Predictions of a model fitted to DFT for real and hypothetical materials

With ML-r2SCAN+rVV10, we obtain for Nd$_{4}$RbCs$_{3}$Se$_{8}$ (R32, No. 155) an electron effective mass of 0.55 m₀.
Calculations on RbInS$_{2}$O$_{8}$ (R32, No. 155) with ML-r²SCAN yield an electron effective mass of 0.65 m₀.
With ML-r²SCAN, we obtain for TiLaClF$_{6}$ (P2$_{1}$/m, No. 11) an electron effective mass of 21.1 m₀.
Calculations on MnSr$_{4}$SbS$_{2}$O$_{12}$ (Amm2, No. 38) with ML-r²SCAN yield an electron effective mass of 1.80 m₀.